Surrogate-model predictions

According to surrogate r²SCAN+rVV10, a Ti9Se2(010) [Pbam]/LiPb(10-11) [R-3m] junction has a work of separation of 1.45 J/m². At the surrogate r²SCAN+rVV10 level, a FeNi3(100) [Pm-3m]/Mo2B(001) [I4/mcm] junction shows a work of separation of 6 J/m². According to surrogate r²SCAN+rVV10, a Pd2Si(0001) [P-62m]/V3Si(111) [Pm-3n] junction has a work of separation of 4.7 J/m². According to surrogate r²SCAN+rVV10, a Rb2O(111) [Fm-3m]/MoS2(0001) [P6_3/mmc] junction has a work of separation of 0.43 J/m². At the surrogate r²SCAN+rVV10 level, Pm-3m YPd3(111) on P63/mmc Co(10-11) shows a work of separation of 3.07 J/m². According to surrogate r²SCAN+rVV10, a BaTe(100) [Fm-3m]/ZnSe(100) [F-43m] junction has a work of separation of 0.57 J/m². At the surrogate r²SCAN+rVV10 level, a ZrSi(010) [Cmcm]/TiSi2(111) [Fddd] junction shows a work of separation of 2.28 J/m². At the surrogate r²SCAN+rVV10 level, a HfMo2(111) [Fd-3m]/Hf2Ge(112) [I4/mcm] junction shows a work of separation of 5.43 J/m². According to surrogate r²SCAN+rVV10, I41/amd Sn(110) on I4/mcm CoSn2(100) has a work of separation of 1.27 J/m². At the surrogate r²SCAN+rVV10 level, a MgGeN2(010) [Pna2_1]/AgAuF4(100) [I4/mcm] junction shows a work of separation of 1.84 J/m². At the surrogate r²SCAN+rVV10 level, an AuSn(0001) [P6_3/mmc]/Ir2P(111) [Fm-3m] junction shows a work of separation of 2.38 J/m². According to surrogate r²SCAN+rVV10, a Pd(100) [Fm-3m]/ZnAl2Se4(001) [I-4] junction (remark: this method failed a lab check: work of separation) has a work of separation of 1.84 J/m². According to surrogate r²SCAN+rVV10, a TaP(001) [I4_1md]/KF(100) [Fm-3m] junction (remark: this method failed a lab check: work of separation) has a work of separation of 0.64 J/m². At the surrogate r²SCAN+rVV10 level, a NdMg2(111) [Fd-3m]/CoSn(0001) [P6/mmm] junction shows a work of separation of 3.16 J/m². At the surrogate r²SCAN+rVV10 level, P63/mmc Re(0001) on P4/mbm Nb3Si2(100) shows a work of separation of 4.27 J/m². At the surrogate r²SCAN+rVV10 level, a WSi2(001) [I4/mmm]/TaB2(0001) [P6/mmm] junction shows a work of separation of 4.63 J/m². According to surrogate r²SCAN+rVV10, a NiAl(110) [Pm-3m]/NaErS2(10-14) [R-3m] junction (remark: this method failed a lab check: work of separation) has a work of separation of 0.87 J/m². According to surrogate r²SCAN+rVV10, Cmcm ZrSi2(021) on P4/mmm CoPt(001) has a work of separation of 4.29 J/m². At the surrogate r²SCAN+rVV10 level, a B6P(10-11) [R-3m]/HfS3(001) [P2_1/m] junction shows a work of separation of 1.51 J/m². At the surrogate r²SCAN+rVV10 level, F-43m InSb(110) on P21/c LaTaO4(100) shows a work of separation of 0.45 J/m². According to surrogate r²SCAN+rVV10, a CoSn(0001) [P6/mmm]/Zr2N2S(0001) [P6_3/mmc] junction (remark: this method failed a lab check: work of separation) has a work of separation of 2.4 J/m². At the surrogate r²SCAN+rVV10 level, the Rh(111)/niobium monoxide-type NbO(110) interface (remark: this method has passed no lab check, and failed one on pairs that react) shows a work of separation of 3.78 J/m². At the surrogate r²SCAN+rVV10 level, a V3B4(001) [Immm]/RbF(100) [Fm-3m] junction (remark: this method failed a lab check: work of separation) shows a work of separation of 0.52 J/m². According to surrogate r²SCAN+rVV10, the La(001)/anti-rutile-type Ti2N(101) interface (remark: this method has passed no lab check, and failed one on pairs that react) has a work of separation of 2.45 J/m².